ML estimates for materials that may not exist (not first-principles results).

LaNi3/CdTe (001) Schottky contact by ML-r²SCAN => interfacial energy per unit area (γ_int) -0.83 J/m2
HfPt3/ZnO (0001) Schottky contact by ML-r²SCAN => interfacial energy per unit area (γ_int) 0.48 J/m2
CaAu5/c-BN (001) Schottky contact by ML-r²SCAN => interfacial energy per unit area (γ_int) 3.87 J/m2
VNi2/GaN (10-10) Schottky contact by ML-r²SCAN => interfacial energy per unit area (γ_int) 1.81 J/m2
Pd5B2/GaAs (100) Schottky contact by ML-r²SCAN => interfacial energy per unit area (γ_int) 0.64 J/m2
Lu5Si3/Si (111) Schottky contact by ML-r²SCAN => interfacial energy per unit area (γ_int) 0.76 J/m2
ZrSi/CdS (000-1) Schottky contact by ML-r²SCAN => interfacial energy per unit area (γ_int) -0.50 J/m2
NbNi3 on GaSb(110) by ML-r²SCAN => interfacial energy per unit area (γ_int) 0.73 J/m2
NbRh/β-Ga2O3 (001) Schottky contact by ML-r²SCAN => interfacial energy per unit area (γ_int) -0.03 J/m2
NbAl3/Cd2SeTe (001) Schottky contact by ML-r²SCAN => interfacial energy per unit area (γ_int) 1.10 J/m2
Zr5Ge3/β-Ga2O3 (001) Schottky contact by ML-r²SCAN => interfacial energy per unit area (γ_int) -2.10 J/m2
Ni3Si on CdS(0001) by ML-r²SCAN => interfacial energy per unit area (γ_int) 1.19 J/m2
NiP3/CdSe (10-10) Schottky contact by ML-r²SCAN => interfacial energy per unit area (γ_int) 0.97 J/m2
NbCrN on diamond(111) by ML-r²SCAN => interfacial energy per unit area (γ_int) 2.48 J/m2
Fe3Si/ZnSe (001) Schottky contact by ML-r²SCAN => interfacial energy per unit area (γ_int) 2.11 J/m2
Hf5Si3/c-BN (110) Schottky contact by ML-r²SCAN => interfacial energy per unit area (γ_int) 3.16 J/m2